Estimates, from a fitted model

For each compound: ML-estimated Debye temperature θ_D [K]; ML-estimated formation enthalpy [eV/atom]; ML-estimated thermal conductivity λ [W/(cm K)]
Pd3Tl2 is 198 -0.30 0.155
Ba0.94Cr1.2Co2.8Sb12.07 is 269 -0.23 0.0167
Rh3HoC is 344 -0.58 0.0398
Rh2BaS4 (space group Fd-3m) is 258 -1.0 0.0285
Ce2Zn5Hg is 231 -0.37 0.153
CErGeRh2 is 301 -0.71 0.131
CoTaHfC3 is 511 -0.55 0.129
SrAl0.21GeGa0.79 is 273 -0.55 0.105
Cs4Se4Sn is 118 -1.2 0.00501
AuNiLa is 180 -0.55 0.134
Pb1.64Bi0.36Pd is 153 -0.27 0.158
Hf0.95Ti0.05Mo2O8 (space group P213) is 340 -2.5 0.0355
CoY2O10 is 360 -1.8 0.0249
Ba0.85Ir4As11.88P0.12 is 305 -0.53 0.0435
Cu7Hf3RbTe3P7 is 252 -0.59 0.0159
AlGe is 349 -0.05 0.103